Machine-learning estimates, not calculations

* tetragonal Ba2Nb5O9(001)/hexagonal TaS2(0001): estimated r²SCAN+rVV10 work of separation 1.82 J/m²
* orthorhombic MoO3(100)/tetragonal In2S3(001): estimated r²SCAN+rVV10 work of separation 0.36 J/m²
* Fm-3m YN(100) on P-3m1 CaZn2P2(0001): estimated r²SCAN+rVV10 work of separation 1.38 J/m²
* W(110) on top of YAlO3(100) (orthorhombic perovskite type): estimated r²SCAN+rVV10 (remark: this method failed a lab check: a work of adhesion's change between two substrates) work of separation 1.85 J/m²
* La(001) on NbN(001) (rock salt structure): estimated r²SCAN+rVV10 (remark: this method has passed no lab check, and failed one on pairs that react) work of separation 1.98 J/m²
* rhombohedral SrSn2As2(0001)/zircon-type CaCrO4(100): estimated r²SCAN+rVV10 (remark: this method failed a lab check: work of separation) work of separation 0.39 J/m²
* tetragonal BaNb4O6(001)/cubic LaMg2(100): estimated r²SCAN+rVV10 work of separation 2.61 J/m²
* I4/m Nb4N5(001) on P-3m1 Ni2In3(01-11): estimated r²SCAN+rVV10 work of separation 1.89 J/m²
* antifluorite Ir2P(100)/cubic Cu3VS4(100): estimated r²SCAN+rVV10 (remark: this method failed a lab check: work of separation) work of separation 1.7 J/m²
* Fm-3m Cu(111) on Fm-3m AgBr(100): estimated r²SCAN+rVV10 (remark: this method failed a lab check: work of separation) work of separation 1.12 J/m²
* Pm-3m NiAl(110) on Fm-3m CdO(100): estimated r²SCAN+rVV10 (remark: this method failed a lab check: work of separation) work of separation 1.4 J/m²
* orthorhombic TiSi(001)/cubic TiRu(111): estimated r²SCAN+rVV10 work of separation 3.84 J/m²
* P42/nmc Nb4O5(201) on P-6m2 ZrTe(11-20): estimated r²SCAN+rVV10 work of separation 1.77 J/m²
* cubic Sc3InN(110)/tetragonal AuI(001): estimated r²SCAN+rVV10 (remark: this method failed a lab check: work of separation) work of separation 1.85 J/m²
* trigonal PtSe2(0001)/rock-salt NbN(100): estimated r²SCAN+rVV10 work of separation 1.21 J/m²
* I4/mmm ZrH2(101) on Im-3m Li(111): estimated r²SCAN+rVV10 work of separation 1.37 J/m²
* C49 ZrSi2(010)/trigonal V6C5(0001): estimated r²SCAN+rVV10 work of separation 4.5 J/m²
* I4/mmm Mn2Au(001) on C2/m Lu2Si2O7(110): estimated r²SCAN+rVV10 (remark: this method failed a lab check: work of separation) work of separation 1.27 J/m²
* cubic LaRu2(100)/inverse perovskite Ti3AlN(110): estimated r²SCAN+rVV10 work of separation 4.3 J/m²
* rhombohedral Bi2Te2S(0001)/monoclinic YNbO4(010): estimated r²SCAN+rVV10 work of separation 0.28 J/m²
* Pm-3n Mo3Ge(111) on P-3m1 SnSe2(0001): estimated r²SCAN+rVV10 (remark: this method failed a lab check: work of separation) work of separation 3.31 J/m²
* hexagonal Zr5Al3C(10-10)/orthorhombic ScSi(010): estimated r²SCAN+rVV10 work of separation 2.14 J/m²
* cubic Fe(110)/cubic AlAs(110): estimated r²SCAN+rVV10 (remark: this method failed a lab check: work of separation) work of separation 2.29 J/m²
* cubic Nb3Ge(100)/cubic ZrRh3(100): estimated r²SCAN+rVV10 work of separation 5.43 J/m²